ML-r²SCAN predicts that ZrTi2Ca3N6 (space group C2/m) (temperature: 300 K) has a κ_lat without phonon-isotope scattering of 5 W/(m·K).
ML-r²SCAN predicts that PbCaSr6F16 (space group C2/c) (temperature: 300 K) has a κ_lat without phonon-isotope scattering of 2.1 W/(m·K).
ML-r²SCAN predicts that Al4SrO7 (space group C2/c) has a mean κ_lat at 300 K with no phonon–isotope scattering (r2SCAN phonon BTE) of 8 W/(m·K).
ML-r²SCAN predicts that RbNbO3 (space group Cm) (at 300 K) has a κ_lat without phonon-isotope scattering of 2.5 W/(m·K).
ML-r²SCAN+rVV10 gives CuIn2BiTe2 (space group I-4m2) (temperature: 300) a mean κ_lat at 300 K with no phonon–isotope scattering (r2SCAN phonon BTE) of 4 W/(m·K).
ML-r²SCAN gives TiHfCrO7 (space group R-3) a mean κ_lat at 300 K with no phonon–isotope scattering (r2SCAN phonon BTE) of 1.8 W/(m·K).
ML-r²SCAN predicts that Al6Ba5O14 (space group P21/c) (temperature: 300) has a mean κ_lat at 300 K with no phonon–isotope scattering (r2SCAN phonon BTE) of 1.9 W/(m·K).
ML-r²SCAN+U predicts that CuTiLi2PO7 (space group Pnma) (temperature: 300 K) has a κ_lat without phonon-isotope scattering of 2.7 W/(m·K).
ML-r²SCAN predicts that NiCN2 (space group P63/mmc) (temperature: 300 K) has a κ_lat without phonon-isotope scattering of 18 W/(m·K).
ML-r²SCAN predicts that Al2Ge3O9 (space group P63/mmc) (temperature: 300 K) has a κ_lat without phonon-isotope scattering of 16 W/(m·K).
ML-r²SCAN predicts that Ge2TeAs6Se10 (space group Cm) (temperature: 300 K) has a κ_lat without phonon-isotope scattering of 1.0 W/(m·K).
ML-r²SCAN gives Si2Ag6GeTe6S3 (space group P-1) a mean κ_lat at 300 K with no phonon–isotope scattering (r2SCAN phonon BTE) of 0.31 W/(m·K).
ML-r²SCAN+rVV10 predicts that SrSeO3 (space group P21/m) (at 300 K) has a κ_lat without phonon-isotope scattering of 2.9 W/(m·K).
ML-r²SCAN gives SrRbB3O6 (space group C2221) (temperature: 300 K) a κ_lat without phonon-isotope scattering of 1.2 W/(m·K).
ML-r²SCAN+D4 gives Cu9Si2O11N (space group P1) (temperature: 300) a mean κ_lat at 300 K with no phonon–isotope scattering (r2SCAN phonon BTE) of 2.0 W/(m·K).
ML-r²SCAN+rVV10 gives ordered Mg0.5Zn0.5SiAs2 (space group Pna21) a mean κ_lat at 300 K with no phonon–isotope scattering (r2SCAN phonon BTE) of 14 W/(m·K).